Task: estimate the ML-r²SCAN result for Au3W4B8 (space group Imm2).
Answer: shear modulus 122 GPa

Q: What does ML-r2SCAN+rVV10 with HSE06 band edges give for the hcp Os (0001)/hexagonal WS₂ (0001) interface (remark: this method failed a lab check)?
A: The electron barrier is 0.66 eV.

Q: What does ML-HSE06 give for TiCu₂Te₂O (space group Pm)?
A: The predicted band gap is 0.49 eV.

Q: What does an ML model of a dielectric-dependent hybrid+SOC give for CaZr0.5Sn0.5O3/SrHfO3 on PrScO3(001) (remark: this method failed a lab check)?
A: The electron barrier from the first layer into the second is 0.01 eV.

Q: What does ML-r²SCAN give for Sc3CoC4 on GaP(110)?
A: The interface energy is -0.08 J/m².

Task: estimate the ML-r2SCAN+U+rVV10 result for K₃AgNiCl₆ (space group R-3c).
Answer: electron effective mass 14.9 electron masses

Q: What does ML-r²SCAN give for a (100)-oriented Co₃Al₈IrO₁₈ surface (space group P2₁/m)?
A: The ionization energy is 5.16 eV.

Task: estimate the ML-RPBE result for a (0001)-oriented Sc₄Nb₄Ru surface (space group P-6m2).
Answer: adsorption energy of C by RPBE 0.98 eV

Task: estimate the ML-r2SCAN+rVV10 result for Pt(111) on ZrC(001) (rock salt structure) (remark: this method failed a lab check).
Answer: work of separation 3.45 J/m²

Q: What does ML-HSE06+SOC give for the In₀.₆₂₅Al₀.₀₆₂₅Ga₀.₃₁₂₅As/InₓAl₁₋ₓP (x = 0.75) interface, (110) orientation, at the in-plane lattice constant of In₀.₂₅Al₀.₇₅As (remark: this method failed a lab check)?
A: The electron barrier from the first layer into the second is 0.58 eV.

Task: estimate the ML-r²SCAN result for Zn₂In₃P₇ (space group Cc).
Answer: mean linear thermal expansion at 300 K 7.4 ppm/K

Task: estimate the ML-r²SCAN result for In₄IrGa₅ (space group P4/mmm).
Answer: plasma frequency 6.95 eV

Q: What does ML-HSE06+SOC give for In0.625Ga0.375As0.1875P0.8125/AlAs0.5625Sb0.4375 on GaSb(001) (remark: this method failed a lab check)?
A: The hole barrier from the first layer into the second is -0.04 eV.

Task: estimate the ML-r²SCAN result for the (010) surface of Pt2Sc2O5 (space group Imma).
Answer: surface energy 1.16 J/m²

Q: What does ML-r2SCAN+rVV10 with HSE06 band edges give for the fcc Ag (111)/tetragonal Ag₂BaGeS₄ (100) interface, fit 2 (remark: this method failed a lab check)?
A: The electron barrier is 0.99 eV.

Task: estimate the ML-r2SCAN with HSE06's shift result for a-Ta₀.₆₅Al₀.₂₄Mg₀.₁₁O₂.₀₉₅ (remark: a learned potential made the glass; this method failed a lab check).
Answer: predicted Tauc gap 4.82 eV